Estimates for ideal, clean interfaces

Compound	Functional	Remark	Work per unit area to separate the interface into two free surfaces [J/m^2]
monoclinic HfSe3 (001)/hexagonal GaN (11-20) stack	ML-predicted r2SCAN+rVV10	-	0.38
Ccce AuSn4(110) on P42/mnm SnO2(110)	ML-predicted r2SCAN+rVV10	this method failed a lab check: work of separation	1.18
tetragonal ZnAl2Se4 (001)/cubic MgAl2O4 (100) stack	ML-predicted r2SCAN+rVV10	-	1.68
tetragonal Sn (100)/tetragonal TaP (101) stack	ML-predicted r2SCAN+rVV10	-	2